Predictions of a model fitted to DFT for real and hypothetical materials

ML-r²SCAN+rVV10 run on Sr2YGaS5 (Cmc21), (021) surface, from the bulk band edges finished: ionization energy = 5.97 eV
ML-DFT (r2SCAN) run on Fe0.77Zr0.04B0.19 metallic glass (remark: a learned potential made the glass) finished: mass density = 7.33 g/cm^3
ML-r²SCAN+rVV10 with HSE06 band edges run on delafossite PtCoO2 (01-12)/tetragonal Bi2O2S (101) stack (remark: this method failed a lab check) finished: electron barrier height = 0.17 eV
ML-r²SCAN+rVV10 run on Ba4TiP4 (P42/nmc) finished: shear elastic modulus = 19.2 GPa